Machine-learning estimates, not calculations

{"formula": "crystalline InGaZnO4, with Ga and Zn ordered in rows", "case": "nearest-neighbour configuration of the W-on-In substitution and substitutional Be on the In site", "xc": "surrogate HSE06", "binding energy of the neutral pair [eV]": 2.74}
{"formula": "alpha-Al2O3", "sg": "R-3c", "case": "nearest-neighbour pair of Cu on the Al sublattice and the H interstitial", "xc": "ML-HSE06", "binding energy when E_F lies at the conduction band's bottom [eV]": -0.41}
{"formula": "monoclinic HfO2", "sg": "P21/c", "case": "N_i interstitial beside a vacancy on the O site", "xc": "ML-predicted HSE06", "complex binding energy for total charge -1 [eV]": 3.81}
{"formula": "α-quartz SiO2", "case": "Ca on Si's site next to Te on O's site", "xc": "estimated HSE06", "fixed-charge binding energy for Ca_Si(0) + Te_O(0) → Ca_Si–Te_O(0) [eV]": 4.7}
{"formula": "cubic Cu2O", "sg": "Pn-3m", "case": "Mg at the Cu position paired with interstitial vanadium", "xc": "estimated hybrid DFT (HSE06)", "pair binding energy (Mg_Cu^0 + vanadium_i^0 → (Mg_Cu–vanadium_i)^0, energy released on pairing) [eV]": 1.13}
{"formula": "wurtzite GaN", "case": "complex of a silver atom occupying a gallium site and antimony on the gallium site", "xc": "ML-estimated HSE06", "binding energy (positive if they attract) (Fermi level at mid-gap) [eV]": 1.73}
{"formula": "α-quartz GeO2", "sg": "P3121", "case": "fluorine in place of one oxygen atom next to sulfur substituting for oxygen", "xc": "ML-predicted HSE06", "binding energy (positive if they attract) (F_O(+1) + S_O(0) → F_O–S_O(+1)) [eV]": 0.53}
{"formula": "diamond-cubic Ge", "sg": "Fd-3m", "case": "Si on the Ge site paired with an extra, interstitial Na atom", "xc": "surrogate HSE06", "equilibrium binding energy at the conduction band's bottom [eV]": -0.01}
{"formula": "bulk 2H-WS2", "case": "interstitial oxygen beside bromine in place of one sulfur atom", "xc": "estimated HSE06", "Fermi-level-dependent binding energy at mid-gap [eV]": 0.3}
{"formula": "cubic In2O3", "case": "nearest-neighbor pair of a hydrogen atom at an interstitial site and a hydrogen interstitial", "xc": "surrogate HSE06", "complex binding energy, H_i(+1) + H_i(+1) → H_i–H_i(+2) [eV]": -0.28}
{"formula": "wurtzite ZnO", "sg": "P63mc", "case": "Cu_Zn-Fe_Zn pair", "xc": "surrogate HSE06", "stabilization energy of the pair in Cu_Zn(0) + Fe_Zn(0) → Cu_Zn–Fe_Zn(0) [eV]": 0.24}
{"formula": "litharge-type SnO", "case": "complex of a single W atom replacing Sn and a single Mo atom replacing Sn at nearest-neighbour separation", "xc": "ML-predicted HSE06", "association energy for Mo_Sn(0) + W_Sn(0) → Mo_Sn–W_Sn(0) [eV]": 0.33}
{"formula": "Si2N2O", "sg": "Cmc21", "case": "La_Si-Sc_Si complex", "xc": "surrogate HSE06", "binding energy associated with La_Si(-1) + Sc_Si(-1) → La_Si–Sc_Si(-2) [eV]": -0.51}
{"formula": "4H-SiC", "sg": "P63mc", "case": "Ga_Si-N_i complex", "xc": "surrogate HSE06", "neutral complex dissociation energy [eV]": 1.59}
{"formula": "wurtzite AlN", "case": "C_Al-Cl_i complex", "xc": "ML-predicted HSE06", "binding energy (positive if they attract) (Fermi level at the conduction band's bottom) [eV]": 1.44}
{"formula": "hexagonal La2O3", "case": "carbon substituting for lanthanum paired with a carbon atom occupying an oxygen site", "xc": "surrogate HSE06", "Fermi-level-dependent binding energy at mid-gap [eV]": 2.85}
{"formula": "zinc-blende AlAs", "sg": "F-43m", "case": "phosphorus atom occupying an arsenic site next to a zinc atom occupying an aluminum site", "xc": "ML-estimated HSE06", "binding energy, neutral complex from neutral partners [eV]": 0.1}
{"formula": "SiGe, ordered as zinc blende (the real alloy is random)", "case": "first-neighbour pair formed by an extra Cu atom between lattice sites and the P_Ge substitutional defect", "xc": "estimated HSE06", "binding energy (Fermi level at the valence band's top) [eV]": -0.28}
{"formula": "HfZrO4", "sg": "Pc", "case": "Fe on Zr's site next to a vacancy of O, an ordered alloy", "xc": "surrogate HSE06", "binding energy when E_F lies at the host's own trapped hole's level [eV]": 0.26}
{"formula": "zinc-blende InP", "sg": "F4̄3m", "case": "P antisite on the In site paired with a vanadium interstitial defect", "xc": "ML-DFT-HSE06", "pairing energy (energy cost of separating the pair) for Fermi level at the conduction band minimum [eV]": 1.54}
{"formula": "rock-salt MgO", "case": "nearest-neighbor pair of C replacing an O atom and B in place of one Mg atom", "xc": "ML-predicted HSE06", "defect-pair binding energy for B_Mg(+1) + C_O(+4) → B_Mg–C_O(+5) [eV]": 2.46}
{"formula": "zinc-blende CdTe", "case": "nearest-neighbor pair of a Cu_i interstitial and Ga at a Te site", "xc": "ML-HSE06", "binding energy (Fermi level at the conduction band's bottom) [eV]": 0.68}
{"formula": "zinc-blende BN", "case": "nearest-neighbour pair of Ga at a site normally held by B and substitutional Hf on the B site", "xc": "surrogate HSE06", "pair binding energy for a Fermi level at mid-gap [eV]": -0.06}
{"formula": "rutile SnO2", "case": "complex of an Al_Sn substitution and K in place of one Sn atom", "xc": "ML-predicted HSE06", "binding energy (positive if they attract) (between neutral defects) [eV]": 1.69}
{"formula": "monoclinic Ga2O3", "case": "Zr on Ga's site next to Zr on Ga's site", "xc": "ML-predicted HSE06", "binding energy for E_F pinned at the conduction band's bottom [eV]": -0.31}
{"formula": "ceria (CeO2)", "sg": "Fm-3m", "case": "Mn atom occupying a Ce site next to a F interstitial", "xc": "surrogate HSE06", "binding energy (positive if they attract) (Mn_Ce(-3) + F_i(-1) → Mn_Ce–F_i(-4)) [eV]": 0.06}
{"formula": "rhombohedral LaAlO3", "case": "C on Al's site next to Sc on La's site", "xc": "ML-HSE06", "energy lowering upon pairing, C_Al(-1) + Sc_La(0) → C_Al–Sc_La(-1) [eV]": 0.27}
{"formula": "In0.5Ga0.5As, with In and Ga in alternate (001) planes (the real alloy is mostly random)", "case": "Sr-on-In substitution adjacent to the V_Ga defect", "xc": "estimated HSE06", "Fermi-level-dependent binding energy at the valence band's top [eV]": 0.55}
{"formula": "2H-MoS2", "sg": "P63/mmc", "case": "Lu_Mo-C_i complex", "xc": "ML-estimated HSE06", "pair binding energy at total charge -1 [eV]": 0.5}
{"formula": "zinc-blende GaAs", "case": "O on As's site next to interstitial Na", "xc": "ML-predicted HSE06", "defect-pair binding energy for O_As(-1) + Na_i(+1) → O_As–Na_i(0) [eV]": 0.86}
{"formula": "diamond cubic Si", "case": "S_Si substitution next to a Fe_i interstitial", "xc": "ML-HSE06", "binding energy with pair and constituents neutral [eV]": 0.96}
{"formula": "bulk 2H-WSe2", "case": "C_i-Na_i complex", "xc": "surrogate HSE06", "reaction energy gain for C_i(0) + Na_i(+1) → C_i–Na_i(+1) [eV]": 0.43}